crystal; space group; system; functional; result
Na3GaSb2(010) surface; Ibam, No. 72; -; ML-r2SCAN+rVV10; IP 3.2 eV
Sc2Be3In8Te6Se12; P21/c, No. 14; -; ML-r2SCAN+rVV10; κL (avg., isotopically pure, 300 K, r2SCAN-BTE) 1.3 W/(m K)
BaPbCu2F8; I422, No. 97; temperature: 300 K; ML-r²SCAN; lattice thermal conductivity κ_pure of isotopically pure material 1.0 W/(m K)
Ca3Cu2Ni4Ir9W3; P2/m; -; ML-r²SCAN; estimated VBM–CBM gap 0.0 eV